Estimates, from a fitted model

Columns: ML-estimated formation enthalpy per atom [eV per atom]; ML-estimated T_m [kelvins]; ML-estimated Young's modulus [GPa]; ML-estimated thermal conductivity k [W/(m K)]
tetragonal Mo<sub>2</sub>O (No. 141): -0.75 1890 218 18
GdO: -3.13 2836 203 16
Zr<sub>2</sub>TeN<sub>2</sub>: -1.65 2290 171 9
PdEu: -0.76 1314 56 17
Nb<sub>2</sub>Sr<sub>6</sub>O<sub>11</sub>: -3.18 2402 142 1.9
BaSe<sub>2</sub>O<sub>7</sub>: -1.44 799 41.9 1.6
CuKBr<sub>3</sub>: -1.12 674 18.4 0.72
Rh<sub>5</sub>Sb<sub>2</sub>: -0.38 1607 173 9